Within ML-r2SCAN+rVV10, Ni3InTe2 [I4/mmm, no. 139] is found to have a shear modulus of 35.6 GPa. RbV2O4(IO3)3 [Ima2, no. 46] was studied in ML-r2SCAN, where its shear modulus equals 24.8 GPa. LaSc2TaNbAs7 [P-3m1, no. 164] was studied in ML-r2SCAN, where its shear modulus equals 48.7 GPa. Ba3Li9NbW2O16 [R-3c, no. 167] was studied in ML-r2SCAN, where its shear modulus equals 50 GPa. Pd3Sb [Pmma, no. 51] was studied in ML-r2SCAN, where its shear modulus equals 33.3 GPa. Within ML-r2SCAN, Zr3Si4Se [Pmmn, no. 59] is found to have a shear modulus of 87 GPa. Within ML-r2SCAN, CoNi2Mo3As6 [P-3m1, no. 164] is found to have a shear modulus of 91 GPa. Within ML-r2SCAN, Li2CuAl3Ge6P12 [Pc, no. 7] is found to have a shear modulus of 46.1 GPa. Within ML-r2SCAN+rVV10, La2YB3N6 [P2_1, no. 4] is found to have a shear modulus of 67 GPa. Within ML-r2SCAN, Pd5Cu2Ag5 [C2/m, no. 12] is found to have a shear modulus of 42.6 GPa. Within ML-r2SCAN, Ra2IrO6 [P6_3mc, no. 186] is found to have a shear modulus of 28.7 GPa. Within ML-r2SCAN, Pd5Cd [Cmmm, no. 65] is found to have a shear modulus of 47.1 GPa. Mg3Nb2Zn12O20 [P4_12_12, no. 92] was studied in ML-r2SCAN, where its shear modulus equals 63 GPa. CsCd4Bi3 [P4/mmm] was studied in ML-r2SCAN, where its shear modulus equals 9.7 GPa. KCdP [P6_3/mmc, no. 194] was studied in ML-r2SCAN+rVV10, where its shear modulus equals 23.4 GPa. Cu3Se2 [P-42_1m, no. 113] was studied in ML-r2SCAN, where its shear modulus equals 24.1 GPa. Within ML-r2SCAN, La2HfSe [P4/nmm] is found to have a shear modulus of 29.2 GPa. Li6Mn3Fe3Ge4 [I4/mmm, no. 139] was studied in ML-r2SCAN, where its shear modulus equals 39.3 GPa. Within ML-r2SCAN+rVV10, AgC5O3NH4S [C2, no. 5] is found to have a shear modulus of 8.4 GPa. Within ML-r2SCAN, SmCoGa [Pnma, no. 62] is found to have a shear modulus of 41.0 GPa. Nb2Cr4C3 [P4/mmm, no. 123] was studied in ML-r2SCAN, where its shear modulus equals 142 GPa. Th2Ga2In [Cmmm, no. 65] was studied in ML-r2SCAN, where its shear modulus equals 48.3 GPa. Sr2Th4H13 [Pmmm] was studied in ML-PBEsol, where its shear modulus equals 40.4 GPa. LaIn3Se2S7 [C2/c] was studied in ML-r2SCAN+rVV10, where its shear modulus equals 16.8 GPa. La2Ru2In3 [P-1, no. 2] was studied in ML-r2SCAN, where its shear modulus equals 29.8 GPa. B8H8Br2CoN2Se2 [C2/c, no. 15] was studied in ML-r2SCAN+rVV10, where its shear modulus equals 8.1 GPa. Within ML-r2SCAN+U, Ag2Ni2TeO6 [C2/m, no. 12] is found to have a shear modulus of 27.8 GPa. Within ML-r2SCAN, SrPdNpS3 [P2_1/m, no. 11] is found to have a shear modulus of 25.9 GPa. Na2Rb4O [I4/mmm] was studied in ML-r2SCAN, where its shear modulus equals 3.73 GPa. Within ML-r2SCAN, Dy3YV4O16 [P2_1/c, no. 14] is found to have a shear modulus of 53 GPa. Within ML-r2SCAN, CaPt2La2 [P-6m2, no. 187] is found to have a shear modulus of 16.6 GPa. Within ML-r2SCAN, Y4Be3O9 [R3, no. 146] is found to have a shear modulus of 62 GPa.